Estimated by a model fitted to DFT

Task: estimate the surrogate r²SCAN+rVV10 result for cubic LuIr₂ (100) on a tetragonal Nb₃Si (100) substrate.
Answer: interface separation energy 5.04 J/m²

Q: What does surrogate r²SCAN+rVV10 give for cubic aluminum (111) on a cubic NbIr₃ (110) substrate?
A: The interface separation energy is 5.22 J/m².

Task: estimate the surrogate r²SCAN+rVV10 result for Pmmn RuB2(110) on I-42d MgSiAs2(110) (remark: this method failed a lab check: work of separation).
Answer: interface separation energy 1.97 J/m²

Q: What does surrogate r²SCAN+rVV10 give for monoclinic niobium diarsenide (001) on an orthorhombic disilicon dinitride oxide (110) substrate (remark: this method failed a lab check: work of separation)?
A: The interface separation energy is 2.36 J/m².

Task: estimate the surrogate r²SCAN+rVV10 result for cubic sodium (100) on a cubic potassium zinc fluoride (100) substrate (remark: this method failed a lab check: work of separation).
Answer: interface separation energy 1.03 J/m²

Task: estimate the surrogate r²SCAN+rVV10 result for cubic barium zirconate (110) on a cubic aluminum antimonide (110) substrate.
Answer: interface separation energy 1.63 J/m²

Task: estimate the surrogate r²SCAN+rVV10 result for Pm-3m PdCu3(100) on Pnma ThSe2(101) (remark: this method failed a lab check: work of separation).
Answer: interface separation energy 1.61 J/m²

Q: What does surrogate r²SCAN+rVV10 give for I41md NbAs(001) on Pnma Ir2Si(001)?
A: The interface separation energy is 4.12 J/m².

Q: What does surrogate r²SCAN+rVV10 give for Pm-3m NiAl(110) on P-4m2 InGaAs2(100) [zincblende (110)] (remark: this method failed a lab check: work of separation)?
A: The interface separation energy is 1.59 J/m².

Task: estimate the surrogate r²SCAN+rVV10 result for R32 Ni3S2(01-12) on Pa-3 CuS2(100).
Answer: interface separation energy 1.84 J/m²

Task: estimate the surrogate r²SCAN+rVV10 result for cubic SiC₂N₄ (111) on an orthorhombic RbO (011) substrate.
Answer: interface separation energy 0.89 J/m²

Task: estimate the surrogate r²SCAN+rVV10 result for P63/mmc AuSn(0001) on P63/mmc Ru(10-10).
Answer: interface separation energy 3.39 J/m²

Task: estimate the surrogate r²SCAN+rVV10 result for cubic HfRu (110) on a cubic lithium fluoride (100) substrate (remark: this method failed a lab check: work of separation).
Answer: interface separation energy 0.55 J/m²

Task: estimate the surrogate r²SCAN+rVV10 result for I4/mmm In(001) on P42/mnm MgSb2O6(100) (remark: this method failed a lab check: work of separation).
Answer: interface separation energy 1.24 J/m²

Task: estimate the surrogate r²SCAN+rVV10 result for cubic copper(I) iodide (111)B on a tetragonal barium triselenide (100) substrate.
Answer: interface separation energy 0.38 J/m²

Task: estimate the surrogate r²SCAN+rVV10 result for orthorhombic gallium (001) on a trigonal Ag₂BaS₂ (0001) substrate (remark: this method failed a lab check: work of separation).
Answer: interface separation energy 1.17 J/m²

Q: What does surrogate r²SCAN+rVV10 give for cubic lead (100) on a cubic beryllium telluride (100) substrate (remark: this method failed a lab check: work of separation)?
A: The interface separation energy is 0.57 J/m².

Task: estimate the surrogate r²SCAN+rVV10 result for P21/c Co2Al9(101) on P63/mmc NbSe2(0001).
Answer: interface separation energy 1.78 J/m²

Q: What does surrogate r²SCAN+rVV10 give for trigonal Hf₂N₂S (0001) on a tetragonal barium orthoplumbate (112) substrate?
A: The interface separation energy is 1.66 J/m².

Task: estimate the surrogate r²SCAN+rVV10 result for trigonal ditantalum nitride (0001) on an orthorhombic zirconium digermanide (010) substrate.
Answer: interface separation energy 4.81 J/m²

Task: estimate the surrogate r²SCAN+rVV10 result for hexagonal PtSn (101̄0) on a hexagonal Hf₃Al₃C₅ (0001) substrate.
Answer: interface separation energy 2.43 J/m²

Q: What does surrogate r²SCAN+rVV10 give for cubic thulium nitride (100) on a tetragonal strontium molybdate (001) substrate?
A: The interface separation energy is 0.7 J/m².

Task: estimate the surrogate r²SCAN+rVV10 result for orthorhombic ruthenium diboride (001) on a cubic calcium sulfide (100) substrate (remark: this method failed a lab check: work of separation).
Answer: interface separation energy 1.25 J/m²

Q: What does surrogate r²SCAN+rVV10 give for cubic lithium hydride (100) on a cubic potassium chloride (100) substrate?
A: The interface separation energy is 0.16 J/m².

Q: What does surrogate r²SCAN+rVV10 give for cubic HfIr₃ (100) on a trigonal tin diselenide (0001) substrate (remark: this method failed a lab check: work of separation)?
A: The interface separation energy is 3.21 J/m².

Task: estimate the surrogate r²SCAN+rVV10 result for rhombohedral yttrium oxyfluoride (0001) on a cubic boron arsenide (111)A substrate.
Answer: interface separation energy 0.4 J/m²

Task: estimate the surrogate r²SCAN+rVV10 result for tetragonal Ti₄O₅ (001) on a cubic silver (100) substrate.
Answer: interface separation energy 1.5 J/m²

Q: What does surrogate r²SCAN+rVV10 give for cubic ceria (111) on a rhombohedral KErS₂ (0001) substrate?
A: The interface separation energy is 0.42 J/m².

Task: estimate the surrogate r²SCAN+rVV10 result for P6/mmm MgB2(10-10) on Fm-3m Tl2PtCl6(111) (remark: this method failed a lab check: work of separation).
Answer: interface separation energy 1.7 J/m²

Task: estimate the surrogate r²SCAN+rVV10 result for Pm-3n V3Sn(100) on Pm-3n V3Ge(100).
Answer: interface separation energy 4.82 J/m²

Task: estimate the surrogate r²SCAN+rVV10 result for tetragonal Mo₅Ge₃ (110) on a cubic aluminum (111) substrate.
Answer: interface separation energy 3.28 J/m²

Q: What does surrogate r²SCAN+rVV10 give for cubic barium oxide (100) on a monoclinic arsenic telluride (001) substrate?
A: The interface separation energy is 0.56 J/m².